Machine-learning estimates, not calculations

* monoclinic hafnium oxide (space group P21/c, #14), tungsten-niobium pair (WHf–NbHf): ML-predicted HSE06 (remark: shallow levels aren't counted) (+1/0) charge transition level above the VBM 3.75 eV
* Si2N2O (space group Cmc21), Lu on Si's site next to interstitial F: estimated HSE06 (remark: shallow levels aren't counted) (+1/0) charge transition level above the VBM 0.36 eV
* theta-Al2O3 (space group C2/m), vacancy of O next to interstitial C: ML-estimated HSE06 (remark: shallow levels aren't counted) (+3/+2) charge transition level above the VBM 0.99 eV
* B4 zinc oxide, nitrogen-manganese pair (N_{i}–Mn_{Zn}): surrogate HSE06 (remark: shallow levels aren't counted) (+2/+1) charge transition level above the VBM 0.41 eV
* β-Ga2O3 (space group C2/m), Zn on Ga's site next to interstitial Na: surrogate HSE06 (remark: shallow levels aren't counted) (+1/0) charge transition level above the VBM 0.54 eV
* zinc-blende gallium phosphide, potassium-arsenic pair (K_{i}–As_{Ga}): ML-estimated HSE06 (remark: shallow levels aren't counted) (+3/+2) charge transition level above the VBM 0.36 eV
* w-aluminum nitride, titanium-iron pair (TiAl–FeAl): ML-estimated HSE06 (remark: shallow levels aren't counted) (−1/−2) charge transition level above the VBM 5.47 eV
* diamond-cubic Ge (space group Fd-3m), Te on Ge's site next to interstitial Mn: ML-HSE06 (remark: shallow levels aren't counted) (+3/+2) charge transition level above the VBM 0.1 eV
* gallium antimonide-I, carbon-aluminum pair (C_{i}–Al_{Ga}): surrogate HSE06 (remark: shallow levels aren't counted) (0/−2) charge transition level above the VBM 0.7 eV
* rutile SnO2 (space group P42/mnm), Ca on Sn's site next to Re on Sn's site: ML-predicted HSE06 (remark: shallow levels aren't counted) (+1/0) charge transition level above the VBM 2.48 eV
* cubic BAs (space group F-43m), Al on B's site next to Ca on B's site: estimated HSE06 (remark: shallow levels aren't counted) (+1/0) charge transition level above the VBM 0.33 eV
* magnesium oxide (MgO) (space group Fm-3m, #225), rhenium-germanium pair (ReMg–GeMg): ML-predicted HSE06 (remark: shallow levels aren't counted) (−2/−3) charge transition level above the VBM 6.39 eV
* beta-silicon nitride, manganese-phosphorus pair (Mn_{i}–P_{Si}): ML-HSE06 (remark: shallow levels aren't counted) (+1/0) charge transition level above the VBM 2.95 eV
* wurtzite beryllium oxide (space group P63mc, #186), sulfur-sodium pair (SO–NaBe): ML-predicted HSE06 (remark: shallow levels aren't counted) (−1/−3) charge transition level above the VBM 9.49 eV
* zinc-blende aluminum arsenide (space group F-43m, #216), hydrogen-niobium pair (H_{i}–Nb_{Al}): estimated HSE06 (remark: shallow levels aren't counted) (0/−1) charge transition level above the VBM 1.62 eV
* 4H-silicon carbide (space group P63mc, #186), tantalum-silicon pair (TaSi–SiC): ML-estimated HSE06 (remark: shallow levels aren't counted) (0/−1) charge transition level above the VBM 2.94 eV
* hexagonal boron nitride, boron-arsenic pair (BN–AsN): ML-estimated HSE06 (remark: shallow levels aren't counted) (−1/−2) charge transition level above the VBM 4.63 eV
* zirconium silicate (ZrSiO4) (space group I41/amd, #141), lithium-carbon pair (LiZr–CZr): ML-estimated HSE06 (remark: shallow levels aren't counted) (−1/−3) charge transition level above the VBM 1.96 eV
* alpha-quartz SiO2 (space group P3221), F on O's site next to interstitial C: ML-HSE06 (remark: shallow levels aren't counted) (+1/0) charge transition level above the VBM 3.63 eV
* ordered Hf0.5Zr0.5O2 (space group Pc, #7), vacancy-germanium pair (VHf–GeHf), ordered alloy: estimated HSE06 (remark: shallow levels aren't counted) (−4/−6) charge transition level above the VBM 4.91 eV
* monoclinic zirconia, vacancy-arsenic pair (VZr–AsO): estimated HSE06 (remark: shallow levels aren't counted) (−1/−3) charge transition level above the VBM 3.32 eV
* wurtzite gallium nitride (space group P63mc, #186), yttrium-carbon pair (YGa–CN): ML-estimated HSE06 (remark: shallow levels aren't counted) (+3/0) charge transition level above the VBM 0.31 eV
* fluorite calcium fluoride, yttrium-tellurium pair (YCa–TeF): ML-predicted HSE06 (remark: shallow levels aren't counted) (+2/+1) charge transition level above the VBM 3.19 eV
* ceria (CeO2) (space group Fm-3m), Ge on Ce's site next to In on Ce's site: estimated HSE06 (remark: shallow levels aren't counted) (0/−1) charge transition level above the VBM 0.86 eV
* C (space group Fd-3m), Ga on C's site next to Ge on C's site: ML-estimated HSE06 (remark: shallow levels aren't counted) (+1/0) charge transition level above the VBM 2.21 eV
* hexagonal lanthanum oxide (space group P-3m1, #164), iron-silver pair (Fe_{i}–Ag_{La}): surrogate HSE06 (remark: shallow levels aren't counted) (−2/−3) charge transition level above the VBM 5.3 eV
* 2H-molybdenum disulfide, phosphorus-oxygen pair (PMo–OS): surrogate HSE06 (remark: shallow levels aren't counted) (0/−1) charge transition level above the VBM 0.24 eV
* Cu2O (space group Pn-3m), Ge on Cu's site next to interstitial H: surrogate HSE06 (remark: shallow levels aren't counted) (+2/+1) charge transition level above the VBM 0 eV
* zinc-blende GaAs (space group F-43m), Be on Ga's site next to interstitial Cr: ML-HSE06 (remark: shallow levels aren't counted) (+1/0) charge transition level above the VBM 0.47 eV
* bixbyite indium oxide (space group Ia-3, #206), fluorine-potassium pair (F_{i}–K_{In}): ML-predicted HSE06 (remark: shallow levels aren't counted) (+1/0) charge transition level above the VBM 0.46 eV
* cubic Sc2O3 (space group Ia-3), Te on O's site next to a vacancy of O: ML-HSE06 (remark: shallow levels aren't counted) (−1/−2) charge transition level above the VBM 5.56 eV
* rhombohedral perovskite lanthanum aluminate, antimony-antimony pair (SbLa–SbAl): surrogate HSE06 (remark: shallow levels aren't counted) (+4/+2) charge transition level above the VBM 2.76 eV